Machine-learning estimates, not calculations

1. Fm-3m NbC(100)/Pnnm CaBr2(100): ML-estimated r2SCAN+rVV10 (remark: this method failed a lab check: work of separation) work of separation per unit area 0.3 J m-2
2. I4/mmm Mn2Au(001)/Fm-3m Pb(111): ML-estimated r2SCAN+rVV10 work of separation per unit area 1.9 J m-2